# Machine-learning estimates for materials that may not exist

ML-r²SCAN gives a-B–C–N (73 at.% B, 17 at.% C and 10 at.% N, ρ = 3.109 g/cm³) (remark: a learned potential made the glass) a static dielectric constant of 15.1.

ML-r²SCAN predicts that a-Zr$_{0.58}$Y$_{0.32}$B$_{0.1}$O$_x$ (remark: a learned potential made the glass) has a static dielectric constant of 20.7.

ML-r²SCAN predicts that a-Si-B-O-N (cation ratio Si:B = 65:35, N/(N+O) = 0.09) (remark: a learned potential made the glass) has a static dielectric constant of 3.88.

ML-r²SCAN predicts that a-Ge–Te–Se (34 at.% Ge, 31 at.% Te and 35 at.% Se) (remark: a learned potential made the glass) has a static dielectric constant of 15.4.

ML-r²SCAN predicts that amorphous Mo77Si17Te6 oxide (remark: a learned potential made the glass) has a static dielectric constant of 11.4.

ML-r²SCAN predicts that a-Si$_{0.5}$Nb$_{0.27}$K$_{0.23}$O$_x$ (remark: a learned potential made the glass) has a static dielectric constant of 7.8.

ML-r²SCAN gives amorphous B80H20 at 1.936 g/cm³ (remark: a learned potential made the glass) a static dielectric constant of 11.6.

ML-r²SCAN predicts that a-Nb$_{0.56}$Si$_{0.44}$O$_x$ (remark: a learned potential made the glass) has a static dielectric constant of 10.7.

ML-r²SCAN gives a-Si$_{0.51}$In$_{0.49}$O$_x$ (remark: a learned potential made the glass) a static dielectric constant of 9.1.

ML-r²SCAN predicts that a-Zn$_{0.58}$Si$_{0.26}$Sn$_{0.16}$O$_x$ (remark: a learned potential made the glass) has a static dielectric constant of 10.6.

ML-r²SCAN gives amorphous zinc tin indium oxide (Zn$_{0.5}$Sn$_{0.27}$In$_{0.23}$O$_{1.385}$) (remark: a learned potential made the glass) a static dielectric constant of 14.9.

ML-r²SCAN gives amorphous Ti50Co24Mg15La11 oxide (remark: a learned potential made the glass) a static dielectric constant of 22.3.

ML-r²SCAN gives a-Ti-Al-O-N (cation ratio Ti:Al = 94:6, N/(N+O) = 0.68) (remark: a learned potential made the glass) a static dielectric constant of 34.4.

ML-r²SCAN predicts that amorphous In85Sn10Ti5 oxide (remark: a learned potential made the glass) has a static dielectric constant of 16.6.

ML-r²SCAN gives a-Al$_{0.66}$Pb$_{0.34}$O$_x$ (remark: a learned potential made the glass) a static dielectric constant of 12.5.

ML-r²SCAN gives a-Ge–Si–S (6 at.% Ge, 4 at.% Si and 90 at.% S) (remark: a learned potential made the glass) a static dielectric constant of 4.76.

ML-r²SCAN gives amorphous Mo63Al37 oxynitride with 22% N (remark: a learned potential made the glass) a static dielectric constant of 14.6.

ML-r²SCAN gives a-Ti$_{0.61}$Mg$_{0.39}$O$_x$ (remark: a learned potential made the glass) a static dielectric constant of 22.1.

ML-r²SCAN predicts that amorphous B43Si42La15 oxide (remark: a learned potential made the glass) has a static dielectric constant of 6.36.

ML-r²SCAN predicts that a-Al-La-Zr-Hf-O-N (cation ratio Al:La:Zr:Hf = 38:30:25:7, N/(N+O) = 0.39) (remark: a learned potential made the glass) has a static dielectric constant of 20.4.

ML-r²SCAN gives a-Ti$_{0.73}$La$_{0.27}$O$_x$ (remark: a learned potential made the glass) a static dielectric constant of 28.6.

ML-r²SCAN predicts that a-GeAlO$_x$ (Ge:Al = 93:7) (remark: a learned potential made the glass) has a static dielectric constant of 5.72.

ML-r²SCAN predicts that a-Hf-La-O-N (cation ratio Hf:La = 52:48, N/(N+O) = 0.75) (remark: a learned potential made the glass) has a static dielectric constant of 26.3.

ML-r²SCAN predicts that amorphous S85Zn8Ta7 oxide (remark: a learned potential made the glass) has a static dielectric constant of 6.75.

ML-r²SCAN gives a-Y$_{0.47}$Te$_{0.31}$B$_{0.22}$O$_x$ (remark: a learned potential made the glass) a static dielectric constant of 15.1.

ML-r²SCAN predicts that a-Ta–As–Te (31 at.% Ta, 32 at.% As and 37 at.% Te) (remark: a learned potential made the glass) has a static dielectric constant of 20.8.

ML-r²SCAN gives amorphous Zr63Te31Ta6 oxide (remark: a learned potential made the glass) a static dielectric constant of 20.2.

ML-r²SCAN gives a-In$_{0.67}$Sn$_{0.17}$P$_{0.1}$Hf$_{0.06}$O$_x$ (remark: a learned potential made the glass) a static dielectric constant of 15.0.

ML-r²SCAN gives a-In$_{0.61}$Al$_{0.17}$Ga$_{0.17}$Si$_{0.05}$O$_x$ (remark: a learned potential made the glass) a static dielectric constant of 13.5.

ML-r²SCAN gives a-Ge$_{0.43}$Nb$_{0.22}$Pb$_{0.19}$B$_{0.16}$O$_x$ (remark: a learned potential made the glass) a static dielectric constant of 11.5.

ML-r²SCAN gives amorphous Si52Al39Hf9 oxynitride with 49% N (remark: a learned potential made the glass) a static dielectric constant of 9.1.

ML-r²SCAN predicts that a-Nb-Zr-Si-O-N (cation ratio Nb:Zr:Si = 62:25:13, N/(N+O) = 0.46) (remark: a learned potential made the glass) has a static dielectric constant of 26.8.